We used a machine-learned model to estimate what the named method would give for every value below; these are not calculations or measurements. Some random noise has been added.

The interstitial detachment energy (cost of moving the added interstitial far from the cluster, all species neutral) that ML-estimated HSE06 assigns to diamond cubic silicon containing an interstitial Zn atom attached to a cluster of one Zn substituted next to a vacancy is 4.4 eV.
The ML-estimated HSE06 data give the binding energy (positive if they attract) (between neutral defects) for the Sb–Mn complex (SbO–MnGe) in quartz-type GeO$_{2}$ as 1.3 eV.
Going by ML-estimated HSE06, the complex binding energy for neutral pair from neutral constituents (energy released on pairing) for a complex of Nb incorporated on the Hf sublattice and the Pd interstitial in m-hafnium oxide should be 0.8 eV.
In this work, the interfacial segregation energy (energy at the preferred interface site, taking the semiconductor interior as zero) for an interstitial Pt atom sitting between the amorphous Ta$_{0.9}$Nb$_{0.1}$O$_{2.5}$ film and the Si(100) surface (remark: an idealized interface; a learned potential made the glass) at the ML-estimated r²SCAN level is -0.63 eV.
The ML-estimated r²SCAN value of the relaxed adhesion energy (work per area to split the interface, minimized over which surface keeps the impurity) for TiSi$_2$(111) (C54 type) coated with Al(001), with C at 0.81 monolayer coverage at the boundary (remark: not checked against measurements) is 1.30 J/m².
Q: What is the ML-estimated r²SCAN segregation energy (energy change on moving the dopant from inside the semiconductor to its most stable interface site) for substitutional Zn on the Si site located at the Si(110)/Ta$_3$Au (relaxed from COD 1510309) boundary (remark: an idealized interface)? A: -2.8 eV.
Our ML-estimated r²SCAN estimate of the dopant segregation energy (best interface site relative to the semiconductor interior, negative if the interface is preferred) for one Se atom in place of a host Ge atom at the boundary between Ge(100) and a film of ZrGe$_2$ (remark: an idealized interface) is about -2.78 eV.
Within the ML-estimated r²SCAN approximation, the relaxed separation work (lower of the values for leaving the impurity on the film or on the substrate) for CoAl(110) on Al-terminated aluminium diboride-type AlB$_2$(0001) with a sheet density of 1.2e15 C atoms per cm² where the two meet (remark: not checked against measurements) takes the value 2.0 J/m².
